# Approximate values from a learned model for possibly hypothetical materials

formula & space group & method & result \\
\hline
Ca5Te4S & I4/mmm & ML-PBEsol+U & ε∞ 6.1 \\
orthorhombic La2Si2O7 & Ccc2, No. 37 & ML-r2SCAN0 & ε∞ 3.1 \\
rhombohedral Bi2CrRb2HS6 & R-3c, No. 167 & ML-hybrid DFT (HSE06) & ε∞ 6.7 \\
monoclinic ULa2Na3S6 & C2/m, No. 12 & ML-hybrid DFT (HSE06) & ε∞ 5.4 \\
GeSi11C12 & Pm & ML-DFT (r2SCAN) & high-frequency dielectric constant ε∞ (r2SCAN) 6.6 \\
monoclinic ZrCaK2Se4 & P2/m, No. 10 & ML-HSE06, on the structure from r2SCAN+rVV10 & ε∞ (HSE06) 5.5 \\
monoclinic Sn9CuZn3Al3O18 & P21/c, No. 14 & ML-DFT (r2SCAN) & high-frequency dielectric constant ε∞ (r2SCAN) 5.2 \\
trigonal SnMgMnF6 & P312, No. 149 & ML-hybrid DFT (HSE06) & ε∞ 2.5 \\
hexagonal Al2SrAs2 & P63/mmc, No. 194 & ML-DFT (r2SCAN) & high-frequency dielectric constant ε∞ (r2SCAN) 10 \\
monoclinic ScMg4Ca6LiO12 & P21, No. 4 & ML-DFT (r2SCAN) & high-frequency dielectric constant ε∞ (r2SCAN) 3.5 \\
tetragonal BeMnSi2As4 & I-4, No. 82 & ML-r2SCANh & ε∞ 10 \\
BaAl2O2 & I41/amd & ML-DFT (r2SCAN) & high-frequency dielectric constant ε∞ (r2SCAN) 7.2 \\
tetragonal PtHf3O8 & I-42m, No. 121 & ML-r2SCANh & ε∞ 5.2 \\
orthorhombic VRbOF3 & Pbam, No. 55 & ML-r2SCAN+U and HSE06 & ε∞ 2.4 \\
cubic Cs2Mg2S3O12 & P213, No. 198 & ML-hybrid DFT (HSE06) & ε∞ 2.4 \\
tetragonal BaSeO4 & I41/a, No. 88 & ML-hybrid DFT (HSE06) & ε∞ 2.8 \\